Surrogate-model predictions

[ML-estimated r2SCAN+rVV10] hexagonal ZrB₂(101̄1)/orthorhombic LaGaO₃(100) interface (remark: this method failed a lab check: work of separation): work of separation = 2.09 J/m²
[ML-estimated r2SCAN+rVV10] tetragonal ZnF₂(100)/cubic KH(110) interface: work of separation = 0.6 J/m²
[ML-estimated r2SCAN+rVV10] Pm-3m TiIr3(110) on P21/c LaTaO4(100) (remark: this method failed a lab check: work of separation): work of separation = 1.97 J/m²
[ML-estimated r2SCAN+rVV10] cubic AlAs(110)/cubic SiGe(110) interface: work of separation = 2.41 J/m²